# Estimates from a network trained on simulations for possibly hypothetical materials (not simulated directly)

When MoB on Cd2SeTe(001) is calculated with ML-DFT-r2SCAN, the energy per unit interface area is 1.83 J/m2.